Task: estimate the ML-HSE06 result for AgGaCl<sub>3</sub> [P4/n, No. 85].
Answer: predicted E<sub>gap</sub> 3.95 eV

Q: What does ML-HSE06 give for SrCa3Si12O32 [C2/m]?
A: The predicted E<sub>gap</sub> is 5.44 eV.

Q: What does ML-HSE06 give for Si<sub>3</sub>Sb<sub>2</sub>Se<sub>9</sub> [I2<sub>1</sub>2<sub>1</sub>2<sub>1</sub>, No. 24]?
A: The predicted E<sub>gap</sub> is 2.22 eV.

Q: What does ML-HSE06 give for Ba<sub>2</sub>As<sub>2</sub>O<sub>7</sub> [P-1, No. 2]?
A: The predicted E<sub>gap</sub> is 5.67 eV.

Q: What does ML-HSE06 give for Al<sub>2</sub>GeTe<sub>2</sub> [P-3m1, No. 164]?
A: The predicted E<sub>gap</sub> is 1.07 eV.

Q: What does ML-PBE0 give for La<sub>2</sub>MgSiO<sub>6</sub> [R-3, No. 148]?
A: The predicted E<sub>gap</sub> is 6.78 eV.

Q: What does ML-HSE06 give for YICl<sub>2</sub> [R-3m, No. 166]?
A: The predicted E<sub>gap</sub> is 4.50 eV.

Task: estimate the ML-G0W0 with spin-orbit coupling result for In<sub>3</sub>Ga<sub>8</sub>Sb<sub>7</sub>P<sub>4</sub> [P-1, No. 2].
Answer: predicted E<sub>gap</sub> 0.68 eV

Q: What does ML-HSE06 give for MgSc4Hf3N8 [C2/m]?
A: The predicted E<sub>gap</sub> is 0.00 eV.

Q: What does ML-HSE06 give for RbLiHf<sub>2</sub>SnS<sub>8</sub> [P-1, No. 2]?
A: The predicted E<sub>gap</sub> is 2.20 eV.

Q: What does ML-HSE06 give for K<sub>4</sub>CaI<sub>6</sub> [R-3c, No. 167]?
A: The predicted E<sub>gap</sub> is 4.88 eV.

Q: What does ML-HSE06 give for Sr<sub>3</sub>YbNb<sub>2</sub>O<sub>9</sub> [P-3m1, No. 164]?
A: The predicted E<sub>gap</sub> is 0.03 eV.